Estimates, from a fitted model

ML-estimated Vickers hardness [GPa]
LuMgCuS₃ (lutetium magnesium copper sulfide) | 3.2
V₂.₄₃Ge₁.₅₇ (vanadium germanide) | 7.4
Hf₂MoS (hafnium molybdenum sulfide) | 7.4
Cr₂Cu₂Pt₃O₅ (chromium copper platinum oxide) | 7.0
GeMo₂ | 8
Yb₅Si₀.₀₅Ge₂.₉₅ | 3.1
BrRb₄FO₄ | 1.0
Sr₃MgTa₂O₉ (strontium magnesium tantalum oxide) | 11
Pt-Rh compound Pt₀.₆Rh₀.₄ | 0.9
In₂CoSe₄ (indium cobalt selenide) | 2.3
Ta₀.₂₈V₀.₇₂C (tantalum vanadium carbide) | 32
Ag₁₂P₄S₁₃ [I4̄3m] | 1.2
EuLuTaTiNbC₅ | 17
Mg-Al-Mn compound Mg₂AlMn | 2.4
Zn-Co compound Zn₀.₀₈Co₀.₉₂ | 2.5
YbCeAgTe₃ (ytterbium cerium silver telluride) [Pnma] | 1.7
Ca3Ni29Si4B10 | 11
LaO4 | 3.6
V-Ce compound V₀.₉₅Ce₀.₀₅ | 4.1
Hf₂GeC | 4.9
SAs2 [Pnnm] | 0.9
Na₃PO₄ | 2.6
V2B4W | 23
W₀.₉Te₀.₁B₄.₂ | 34